A fitted model's guesses (not calculations)

With ML-r2SCAN+rVV10, we obtain for Mn12H20I27Br9O12 [Pbcm] an incompressibility of 17 GPa.
Calculations on Bi2AsPSe6 [P41212] with ML-DFT (r2SCAN) yield an incompressibility of 18 GPa.
With ML-DFT (r2SCAN), we obtain for La2Co2O3Te2 [I4/mmm] an incompressibility of 76 GPa.
Calculations on PdCrO4 [No. 139] with ML-r2SCAN+U yield an incompressibility of 126 GPa.
Calculations on MgTiN2 [No. 123] with ML-DFT (r2SCAN) yield an incompressibility of 229 GPa.
Calculations on CrCdHg3 [No. 123] with ML-DFT (r2SCAN) yield an incompressibility of 61 GPa.
Calculations on Ba6Na3Zr13In2N20 [No. 107] with ML-DFT (r2SCAN) yield an incompressibility of 104 GPa.
With ML-DFT (r2SCAN), we obtain for Ag3Co5Au2 [P4/mbm] an incompressibility of 137 GPa.